# A fitted model's guesses for materials that may not exist

Formula	Space group	Theory	Electronic permittivity
monoclinic W4O3F9	C2, no. 5	ML-HSE06	4.93